Surrogate-model predictions

We ran estimated r2SCAN+rVV10 on F-43m CdS(100) on C2/c NdB3O6(10-1) and found that its ideal work of separation is 0.5 J/m². We ran estimated r2SCAN+rVV10 on P4/mmm FePd(101) grown on P6₃mc GaN(10-10) (remark: this method failed a lab check: work of separation) and found that its ideal work of separation is 2.18 J/m². When P4/mmm FePd(001) on P-3m1 La2O3(0001) is calculated with estimated r2SCAN+rVV10 (remark: this method failed a lab check: work of separation), the ideal work of separation is 1.78 J/m². We ran estimated r2SCAN+rVV10 on I4/mcm W₅Si₃(101) grown on Fd-3m LaRu₂(111) and found that its ideal work of separation is 3.7 J/m². We ran estimated r2SCAN+rVV10 on Fd-3m ZnGa₂O₄(110) grown on C2/m BaBiO₃(10-1) and found that its ideal work of separation is 1.61 J/m². When AgMg(110) on top of MoN(0001) is calculated with estimated r2SCAN+rVV10 (remark: this method has passed no lab check, and failed one on pairs that react), the ideal work of separation is 2.61 J/m². When P4/mmm NbIr(101) on C2/m Ga2O3(100) is calculated with estimated r2SCAN+rVV10 (remark: this method failed a lab check: work of separation), the ideal work of separation is 1.97 J/m². When P63/mcm Zr5Si3(10-10) on I-42d AgInS2(110) is calculated with estimated r2SCAN+rVV10 (remark: this method failed a lab check: work of separation), the ideal work of separation is 2.71 J/m². When P6/mmm NbAu₂(10-10) grown on Fm-3m K₂S(111) is calculated with estimated r2SCAN+rVV10 (remark: this method failed a lab check: work of separation), the ideal work of separation is 1.3 J/m². When C2/m TaSb2(10-1) on P42/nmc ZrO2(101) is calculated with estimated r2SCAN+rVV10 (remark: this method failed a lab check: work of separation), the ideal work of separation is 0.41 J/m². When P63/m Sr3GaN3(0001) on C2/c MgGeO3(11-1) is calculated with estimated r2SCAN+rVV10, the ideal work of separation is 1.74 J/m². We ran estimated r2SCAN+rVV10 on P6₃mc ZnS(10-10) grown on P2₁/c HfO₂(111) and found that its ideal work of separation is 0.92 J/m². When P4/mmm NbIr(110) grown on P4/nmm BiOF(001) is calculated with estimated r2SCAN+rVV10 (remark: this method failed a lab check: work of separation), the ideal work of separation is 1.2 J/m². When P6₃/mmc Nb₂GaC(0001) grown on Fm-3m HfC(100) is calculated with estimated r2SCAN+rVV10, the ideal work of separation is 3.58 J/m². When P4/mbm YB₄(100) grown on P-3m1 PtTe₂(0001) is calculated with estimated r2SCAN+rVV10, the ideal work of separation is 1.5 J/m². We ran estimated r2SCAN+rVV10 on P6/mmm LaCu₂(0001) grown on Pnma IrSi(011) and found that its ideal work of separation is 2.83 J/m².